# Estimates from a network trained on simulations for materials that may not exist

Formula; Symmetry; Functional; Predicted onset–gap separation (E_onset − E_gap) [eV]
monoclinic C7H4CdGa4O3; P2_1/c; ML-r2SCAN+rVV10 shifted to the HSE06 gap; 0.26
tetragonal PdSnN4H12O4; I4_1/amd; ML-r2SCAN+rVV10 shifted to the HSE06 gap; 0.33
orthorhombic Rb14Zn7Sn7Te2Mo; Cmce; ML-r2SCAN shifted to the HSE06 gap; 0.17
monoclinic Sn2Pt2VSc; Pm; ML-r2SCAN shifted to the HSE06 gap; 0.39